Note: every value here is a machine-learned estimate of the named method's result; none was calculated or measured. Some random noise has been added.

Q: What is the ML-predicted r2SCAN work of separation (relaxed, with the impurity staying on whichever surface gives the lower energy) for a film of Pt(111) on SnO2(101) (rutile structure) with S at 7.4 atoms per nm² at the interface (remark: not checked against measurements)? A: 0.0 J/m².
With exchange and correlation described by ML-predicted r2SCAN, the film-substrate work of separation (including relaxation, with the impurity remaining on the surface where it is more stable) for Tl(0001) on Zr-ended 211 MAX-type Zr2SnC(0001) with N impurities at 8.7e14 cm⁻² where the two meet (remark: not checked against measurements) is 0.4 J/m2.
For an overlayer of AgMg(110) on Si-ended Ti3SiC2(0001) (312 MAX structure) with 1.2e15 atoms/cm² of Zr at the buried interface (remark: not checked against measurements), ML-predicted r2SCAN gives the relaxed work of separation (cost per unit area of detaching the film, with the impurity on the more favourable face) as 2.3 J/m².
The short answer is that the ML-predicted r2SCAN work of separation (relaxed, with the impurity staying on whichever surface gives the lower energy) for delafossite-type PtCoO2(01-12) coated with Ag(001), with O at a dose of 5.8e14 cm^-2 at the boundary (remark: not checked against measurements) is 1.0 J/m2.
For the interfacial work of separation (both surfaces relaxed, impurity retained by the one that binds it more strongly) of an interface holding F at a coverage of 1/2 ML between W(110) and NbB(010) (CrB structure) (remark: this method has passed no lab check, and failed one on pairs that react), ML-predicted r2SCAN+rVV10 yields 1.9 J/m².
Here the relaxed work of separation (cost per unit area of detaching the film, with the impurity on the more favourable face) for Ce(111) on α-MoB-type MoB(110) with an amount of Al equivalent to 0.38 ML where the two meet (remark: not checked against measurements) is given by ML-predicted r2SCAN as 3.1 J/m2.
